Surrogate-model predictions

estimated r2SCAN+rVV10 gives rhombohedral Ni3S2(10-11) on a tetragonal BaMoO4(001) substrate (remark: this method failed a lab check: work of separation) a work per unit area to separate the interface into two free surfaces of 0.84 J/m².
estimated r2SCAN+rVV10 gives I4/mcm Ta5Si3(110) on C2/m NbTe2(20-1) a work per unit area to separate the interface into two free surfaces of 1.98 J/m².